Estimates for ideal, clean interfaces

| Compound | Theory | Remark | W_sep [J/m²] |
|---|---|---|---|
| I4/mcm Mo2B(001) on Pm-3m CuAu3(100) | estimated r²SCAN+rVV10 | - | 4.42 |
| P6/mmm YbSi2(11-20) on P6/mmm YGa2(11-20) | estimated r²SCAN+rVV10 | - | 2.53 |
| Immm Ti3B4(001) on R-3c AlF3(11-20) | estimated r²SCAN+rVV10 | this method failed a lab check: work of separation | 1.11 |
| I4/mmm HfH2(101) on P-3m1 ZrTe2(0001) | estimated r²SCAN+rVV10 | - | 0.66 |
| Fm-3m Al(111) on Immm LiC(101) | estimated r²SCAN+rVV10 | this method failed a lab check: work of separation | 0.41 |
| I4/mcm V5Si3(100) on Fm-3m HfN(100) | estimated r²SCAN+rVV10 | - | 4.94 |
| P42/mnm RuO2(110) on Fm-3m Na2S(110) | estimated r²SCAN+rVV10 | this method failed a lab check: work of separation | 1.47 |
| Pm-3n W(110) on P-31c Ti3O(10-11) | estimated r²SCAN+rVV10 | - | 4.82 |
| Pnma Ir2Si(100) on Pm-3m TiIr3(100) | estimated r²SCAN+rVV10 | - | 5.99 |
| C2/m NbTe2(20-1) on Fm-3m Pd(110) | estimated r²SCAN+rVV10 | - | 1.86 |
| Pm-3m LiTl(110) on F-43m BN(110) | estimated r²SCAN+rVV10 | this method failed a lab check: work of separation | 0.94 |
| Pm-3m ScRh3(110) on Pm-3m SrTiO3(110) | estimated r²SCAN+rVV10 | this method failed a lab check: work of separation | 1.79 |